Task: estimate the ML-r2SCAN result for InRh3Y3 [#166].
Answer: least unscreened plasma energy over polarisations 3.3 eV

Q: What does ML-r2SCAN give for Rh4SrSi6 [#121]?
A: The least unscreened plasma energy over polarisations is 1.4 eV.

Task: estimate the ML-r2SCAN result for Tl4AuNi [#107].
Answer: least unscreened plasma energy over polarisations 4.4 eV

Q: What does ML-r2SCAN give for Ag2Nb3Se6 [C2/m]?
A: The least unscreened plasma energy over polarisations is 1.3 eV.

Task: estimate the ML-r2SCAN result for ZrTa2Mn3 [P4/mmm].
Answer: least unscreened plasma energy over polarisations 4.1 eV

Q: What does ML-r2SCAN give for Rh3BaSi2 [#74]?
A: The least unscreened plasma energy over polarisations is 2.5 eV.

Task: estimate the ML-r2SCAN result for NbTi4C3N2 [#166].
Answer: least unscreened plasma energy over polarisations 5.1 eV

Task: estimate the ML-r2SCAN result for Pd4TiZr5 [#123].
Answer: least unscreened plasma energy over polarisations 2.7 eV